crystal & space group & functional & remark & maximum zone-center phonon frequency (no LO-TO splitting) [cm^-1] \\
\hline
KCrS2 & R-3m & ML-HSE06+D3 & without LO-TO splitting & 351 \\
Al1 As1 Cd1 S1 & R3m, #160 & ML-r2SCAN & without LO-TO splitting & 399 \\
Br2 Cl2 Nb1 O1 Rb1 & C2, #5 & ML-r2SCAN & without LO-TO splitting & 793 \\
Ag1 F7 Y2 & R-3m, #166 & ML-r2SCAN & without LO-TO splitting & 495 \\
Ag2YInS4 & R3m & ML-r2SCAN & without LO-TO splitting & 332 \\
KRbGd2Nb2In2O12 & P-1 & ML-r2SCAN & without LO-TO splitting & 819 \\
O3 P1 Tl1 & Fd-3m, #227 & ML-r²SCANh & without LO-TO splitting & 1219 \\
Al3 Fe3 Ru2 & Immm, #71 & ML-r2SCAN & without LO-TO splitting & 379 \\